According to ML-HSE06, Cl2 Cs3 F6 Li2 Sc1 (P-3m1) has a predicted band gap of 6.98 eV. According to ML-HSE06 with spin-orbit coupling, K6 Se11 Si2 Te2 Ti1 (I-4) has a predicted band gap of 2.12 eV.